# Properties predicted by machine learning for known or invented materials (not simulated directly)

[ML-RPBE] ZnAl (space group No. 221), (310) slab: carbon adsorption energy calculated with the RPBE functional = 3.16 eV
[ML-r²SCAN] Gd4O5 (space group No. 5): K0 = 129 GPa
[ML-r2SCAN+rVV10] Mo (110) deposited on YPO4 (100) (remark: this method failed a lab check): interface separation energy = 1.02 J m-2
[ML-r²SCAN] Nb3V2FeRh6 (space group P-4): predicted band gap Eg = 0.00 eV